Estimates, from a fitted model

ML-estimated volume per atom [Å³]
GaH4Ti3IN2 [C2/c] | 13.52
GaBC5Cl3S5 [Cc] | 21.8
Au2ScEr4Y3O15 | 13.20
C5H2AgO4 [P-1] | 11.14
RbSm2IrO6 | 14.61
Al3Ta5 | 16.86
HgScSbO | 19.58
BaZnSe2O7 | 14.77
Ta2H6C2Se2Br8O | 21.7
Nd3Ge13Fe4 | 17.78
ScKS2O6 | 15.11
BiAs4HO12 | 12.35
Cs2SrGe2O6 | 18.67
Li2VAgO4 | 11.83
GaMnNiF7 | 12.08
Ni8HoS8 | 14.89
Cd2Pb5Se5O | 26.5
TaCeAs3 | 21.2
Ir2DyBa3O9 [P6_3/mmc] | 14.62
C5O3Cl | 14.32
Ga2Sr4Te2S5 | 26.6
K2SeO3 | 18.59
CsTeSBrO5 | 19.82
AuRbC4S4O4 | 20.0
MnAs2O4 | 14.86